Surrogate-model predictions

1. Rb2TeCl6 (111) (Fm-3m)/Ba3Nb2O8 (0001) (R-3m) stack: surrogate r2SCAN+rVV10 work of separation 0.3 J m⁻²